Predictions of a model fitted to DFT for real and hypothetical materials (not first-principles results)

When HfCrAsO6 in P4_2nm is calculated with ML-HSE06, the magnetic polarization J is 0.000 T.
We ran ML-r²SCAN on Y2MgS3 in P-3m1 and found that its 12 component of the elastic stiffness tensor in Voigt notation is 51 GPa.
When SrNb2O11P2 in C2/c is calculated with ML-r2SCAN with spin–orbit coupling, the r2SCAN Eg w/ SOC is 3.21 eV.
When InCa4P in P2/c is calculated with ML-r²SCAN, the plasma frequency along the direction where it is highest is 1.46 eV.
We ran ML-r²SCAN on Pd5Ba2 in C2/c and found that its θD is 205 K.
We ran ML-r²SCAN on NiSrSi2 in R-3m and found that its plasmonic quality factor −ε1/ε2 at 633 nm is 0.02.
When KAcS2O8 in P2_1/m is calculated with ML-r²SCAN, the valence-band density-of-states effective mass is 10.8 mₑ.
When CaSb2F12 in C2 is calculated with ML-r2SCAN+rVV10, the slope of Eg versus pressure is -44 meV/GPa.